## Zn2Ni3Mo (P4/mmm)
ML-r²SCAN results
plasma frequency: 5.21 eV